# Values estimated by a neural network (not first-principles results)

[ML-r2SCAN] AgO₂Sr in C2/m: vibrational free energy (200 K) = 27.4 meV/atom
[ML-r²SCAN+rVV10] IrAsS4 in C2/m: vibrational free energy (200 K) = 32.9 meV/atom
[ML-r2SCAN] Be2ZnH2 in I4/mmm: vibrational free energy (200 K) = 128.7 meV/atom
[ML-r²SCAN+rVV10] Br₄Na₂Zn in Pnma: vibrational free energy (200 K) = -16.0 meV/atom
[ML-r2SCAN] Co6Sn3S2 in P-3m1: vibrational free energy (200 K) = 17.1 meV/atom
[ML-r²SCAN+U] LaO₁₂Si₄ in P1: vibrational free energy (200 K) = 80.0 meV/atom
[ML-r²SCAN+rVV10] AsC₃Tl₃ in Cm: vibrational free energy (200 K) = 25.5 meV/atom
[ML-r²SCAN+rVV10] Mg₃S₁₇Sn₂Sr₆Y₄ in C2/c: vibrational free energy (200 K) = 11.1 meV/atom
[ML-r²SCAN+rVV10] CaSnTe₂ in P4̄m2: vibrational free energy (200 K) = -24.0 meV/atom
[ML-r²SCAN+rVV10] magnesium gallium sulfide in P4/nbm: vibrational free energy (200 K) = 26.1 meV/atom
[ML-r²SCAN+U] AsCsCu₂O₄ in Imm2: vibrational free energy (200 K) = 35.3 meV/atom
[ML-r²SCAN+rVV10] In₂NiSe₃Te in P1: vibrational free energy (200 K) = -8.7 meV/atom
[ML-r2SCAN] AlMn₂Ni in F4̄3m: vibrational free energy (200 K) = 22.7 meV/atom
[ML-r2SCAN] Tl3AlS3 in R3: vibrational free energy (200 K) = -15.4 meV/atom
[ML-r²SCAN+rVV10] copper germanium telluride in Imm2: vibrational free energy (200 K) = -8.2 meV/atom
[ML-r2SCAN] lanthanum orthophosphate in I4₁/a: vibrational free energy (200 K) = 74.6 meV/atom